Output of a DFT surrogate for materials that may not exist (not simulated directly):

We ran ML-r²SCAN+rVV10 on amorphous La66Ba18Ti16 oxide (remark: a learned potential made the glass) and found that its Young's modulus of elasticity is 69 GPa. We ran ML-DFT-r2SCAN on the rhombohedral Rh$_{3}$SrSi$_{7}$ (11$\bar{2}$0) surface (R$\bar{3}$c) and found that its WF is 4.1 eV.